Rough figures, taken from calculations and perturbed at random

approximate r2SCAN gives the +3 state of Co_i in HfZrO4 (ordered ferroelectric) (remark: At the highest saddle the closed shell isn't the lowest electronic state; If the spin changes on the way, to 2 unpaired electrons, the barrier in r2SCAN in the smaller cell could be as low as 3.18 eV; If the spin changes on the way, to 4 unpaired electrons, the barrier in r2SCAN could be as low as 2.86 eV; If the spin changes on the way, to 4 unpaired electrons, the barrier in HSE06 could be as low as 2.88 eV) an energy barrier for diffusion (excluding formation) (along [1 0 0]) of 3.64 eV.